Machine-learning estimates, not calculations

We ran ML-estimated r2SCAN+rVV10 on Im-3m K(111) on Fm-3m Ni(100) and found that its work per unit area to separate the interface into two free surfaces is 1.23 J m⁻².
When the B6O(0001) (R-3m)/K2Pt(111) (Fm-3m) interface is calculated with ML-estimated r2SCAN+rVV10, the work per unit area to separate the interface into two free surfaces is 2.77 J m⁻².
We ran ML-estimated r2SCAN+rVV10 on Na(110) on a Pd2Si(10−11) substrate (remark: this method has passed no lab check, and failed one on pairs that react) and found that its reversible work per unit area to separate the interface into two free surfaces is 1.54 J m⁻².
When Os(0001) on a CaTiO3(100) substrate is calculated with ML-estimated r2SCAN+rVV10 (remark: this method failed a lab check: a work of adhesion's change between two substrates), the reversible work per unit area to separate the interface into two free surfaces is 1.34 J m⁻².
When P63/mmc MoTe2(0001) on Fdd2 PtF4(010) is calculated with ML-estimated r2SCAN+rVV10, the work per unit area to separate the interface into two free surfaces is 0.57 J m⁻².
When the TaNi2(001) (I4/mmm)/Rh(111) (Fm-3m) interface is calculated with ML-estimated r2SCAN+rVV10, the work per unit area to separate the interface into two free surfaces is 4.98 J m⁻².
When Pm-3m YbIn(100) on Pm-3m RuAl(111) is calculated with ML-estimated r2SCAN+rVV10, the work per unit area to separate the interface into two free surfaces is 3.9 J m⁻².
When the PtAl(111) (P2_13)/Cs2O(0001) (R-3m) interface is calculated with ML-estimated r2SCAN+rVV10 (remark: this method failed a lab check: work of separation), the work per unit area to separate the interface into two free surfaces is 0.67 J m⁻².
We ran ML-estimated r2SCAN+rVV10 on the Na2O(110) (Fm-3m)/YNiSb(110) (F-43m) interface and found that its work per unit area to separate the interface into two free surfaces is 1.08 J m⁻².
We ran ML-estimated r2SCAN+rVV10 on Fm-3m PaN(100) on P63/mmc Be(0001) and found that its work per unit area to separate the interface into two free surfaces is 2.24 J m⁻².
When the Cu2GeTe3(010) (Imm2)/BaSiO3(001) (P2_12_12_1) interface is calculated with ML-estimated r2SCAN+rVV10 (remark: this method failed a lab check: work of separation), the work per unit area to separate the interface into two free surfaces is 0.33 J m⁻².
We ran ML-estimated r2SCAN+rVV10 on the RuAl(111) (Pm-3m)/Ti2AlC(0001) (P6_3/mmc) interface and found that its work per unit area to separate the interface into two free surfaces is 5.04 J m⁻².
We ran ML-estimated r2SCAN+rVV10 on the Mg3Sb2(0001) (P-3m1)/Mg2GeO4(111) (Fd-3m) interface and found that its work per unit area to separate the interface into two free surfaces is 1.87 J m⁻².
When the TlF(100) (Pbcm)/Ba4As2O(001) (I4/mmm) interface is calculated with ML-estimated r2SCAN+rVV10, the work per unit area to separate the interface into two free surfaces is 0.46 J m⁻².
We ran ML-estimated r2SCAN+rVV10 on the LaRh2(110) (Fd-3m)/ScS(100) (Fm-3m) interface and found that its work per unit area to separate the interface into two free surfaces is 2.35 J m⁻².
We ran ML-estimated r2SCAN+rVV10 on the Cu2ZnSnS4(001) (I-4)/SrTiN2(001) (P4/nmm) interface and found that its work per unit area to separate the interface into two free surfaces is 1.39 J m⁻².